Surrogate-model predictions

Formula; Method; Remark; Work of separation [J/m²]
Ca(001) coating on Al-terminated Ta2AlC(0001); surrogate r2SCAN+rVV10; this method has passed no lab check, and failed one on pairs that react; 1.83
film of Ta6S(10-1) on tetragonal HfO2(001); surrogate r2SCAN+rVV10; this method failed a lab check: work of separation; 2.06
P21/c Co2Al9(101) on I4/mmm MoSi2(101); surrogate r2SCAN+rVV10; -; 3.5
film of Cr5B3(001) on NbRh3(110); surrogate r2SCAN+rVV10; -; 5.25